Estimated by a model fitted to DFT

| Crystal | Space group | Case | Method | Remark | Result |
|---|---|---|---|---|---|
| wurtzite ZnO | P6₃mc, #186 | (Y_Zn + V_Zn) complex | ML-estimated HSE06 hybrid DFT | - | pairing energy for Y_Zn¹⁺ + V_Zn⁰ ⇌ (Y_Zn–V_Zn)¹⁺ (positive means attraction) 0.54 eV |
| quartz (SiO₂) | P3₂21, #154 | (Be_Si + I_O) complex | ML-predicted HSE06 hybrid DFT | shallow levels aren't counted | E_CBM - E(1+/1-) 4.85 eV |
| alpha-Al₂O₃ | - | (Be_Al + Kᵢ) complex | ML-HSE06 hybrid DFT | - | pairing energy for Be_Al¹⁻ + Kᵢ¹⁺ ⇌ (Be_Al–Kᵢ)⁰ (positive means attraction) 1.01 eV |
| monoclinic Ga₂O₃ | - | (Y_Ga + V_Ga) complex | ML-HSE06 hybrid DFT | - | pairing energy for Y_Ga⁰ + V_Ga⁰ ⇌ (Y_Ga–V_Ga)⁰ (positive means attraction) 0.61 eV |
| hexagonal BN | - | (O_N + Sc_B) complex | surrogate HSE06 hybrid DFT | shallow levels aren't counted | E(1+/0) - E_VBM 3.57 eV |
| alpha-quartz GeO2 | P3121 | C on O's site next to Hf on Ge's site | estimated HSE06 hybrid DFT | shallow levels aren't counted | E(1+/0) - E_VBM 2.98 eV |
| tetragonal ZrO₂ | P4₂/nmc, #137 | migration of the lanthanum interstitial, q=+3 | ML-estimated HSE06 hybrid DFT | - | migration barrier 2.36 eV |
| hexagonal La₂O₃ | P3̄m1, #164 | diffusion of lanthanum-site tantalum via lanthanum vacancies, q=-2 | ML-predicted r2SCAN meta-GGA | - | migration barrier 2.05 eV |
| HfSiO4 | I41/amd | La on Hf's site next to Zn on Si's site | ML-predicted HSE06 hybrid DFT | - | pairing energy for neutral pair from neutral constituents (positive means attraction) 0.72 eV |
| alpha-GaN | - | (F_N + P_Ga) complex | ML-predicted HSE06 hybrid DFT | shallow levels aren't counted | E(2+/0) - E_VBM 2.76 eV |
| diamond-cubic Ge | Fd-3m | interstitial O next to interstitial O | ML-estimated HSE06 hybrid DFT | - | pairing energy for Oᵢ⁰ + Oᵢ⁰ ⇌ (Oᵢ–Oᵢ)⁰ (positive means attraction) 0.6 eV |
| SiC | F-43m | Au migration by the vacancy mechanism, 3C, on C's site, paired with a vacancy of C, charge +1 | ML-estimated r2SCAN meta-GGA | - | migration barrier 4.87 eV |